{"formula": "tetragonal Ba3Pt2", "sg": "I4/mmm", "xc": "ML-r2SCAN+rVV10", "estimated band-gap energy [eV]": 0.00}
{"formula": "tetragonal Nb5AlPt2", "sg": "P-4m2", "xc": "ML-r2SCAN meta-GGA", "estimated band-gap energy [eV]": 0.00}
{"formula": "monoclinic Na6Hf2Zr4CrSn2S18", "sg": "C2/m", "xc": "ML-r2SCAN meta-GGA", "estimated band-gap energy [eV]": 0.00}
{"formula": "triclinic TiMoF8", "sg": "P1", "xc": "ML-r2SCAN+rVV10", "estimated band-gap energy [eV]": 0.92}
{"formula": "NaAg3Nb4O12", "sg": "R3c", "xc": "ML-TASK", "estimated band-gap energy [eV]": 2.55}
{"formula": "monoclinic In21Ni2Te6Rh4", "sg": "P2", "xc": "ML-r2SCAN meta-GGA", "estimated band-gap energy [eV]": 0.00}
{"formula": "orthorhombic Li2CuTiF6", "sg": "Pnnm", "xc": "ML-r2SCAN+D4", "estimated band-gap energy [eV]": 0.67}
{"formula": "monoclinic C14H10CdN12As2", "sg": "C2/c", "xc": "ML-r2SCAN+rVV10", "estimated band-gap energy [eV]": 3.36}
{"formula": "RuSb", "sg": "Pm-3m", "xc": "ML-r2SCAN meta-GGA", "estimated band-gap energy [eV]": 0.00}
{"formula": "Er3MgN", "sg": "Pm-3m", "xc": "ML-r2SCAN meta-GGA", "remark": "4f levels left out", "estimated band-gap energy [eV]": 0.00}
{"formula": "monoclinic Dy5Tc2O12", "sg": "C2/m", "xc": "ML-r2SCAN meta-GGA", "remark": "4f levels left out", "estimated band-gap energy [eV]": 0.14}
{"formula": "monoclinic K2Rb3La3PtSe6", "sg": "P21/c", "xc": "ML-r2SCAN+rVV10", "estimated band-gap energy [eV]": 1.86}